Estimated by a model fitted to DFT

P63mc ZnO (11-20) with a P6/mmm Li3N (11-20) overlayer; ML-r2SCAN+rVV10; work of interfacial separation 1.9 J m⁻²
Immm LiC (101) with a Pnma Sb2S3 (101) overlayer; ML-r2SCAN+rVV10; work of interfacial separation 0.4 J m⁻²
Pmmm KAuO2 (010) with a F-43m ZnTe (110) overlayer; ML-r2SCAN+rVV10; work of interfacial separation 0.3 J m⁻²
R-3m RbErS2 (0001) with a P63/mcm Sc5Si3 (0001) overlayer; ML-r2SCAN+rVV10 (remark: this method failed a lab check: work of separation); work of interfacial separation 1.1 J m⁻²